# Predictions of a model fitted to DFT for real and hypothetical materials

Calculations on Au2CaO2 (I41/amd, tetragonal) with ML-r2SCAN and r2SCAN+rVV10 yield an electronic permittivity of 6.96.
With ML-DFT-HSE06, we obtain for BiTl2Na2RbCs6Br18 (Fm-3m, cubic) an electronic permittivity of 3.32.
Calculations on ZnHgF4 (Cmc21, orthorhombic) with ML-DFT-r2SCAN yield an electronic permittivity by r2SCAN of 2.91.
Calculations on CdTl3K3F8 (R-3m, rhombohedral) with ML-DFT-r2SCAN yield an electronic permittivity by r2SCAN of 2.63.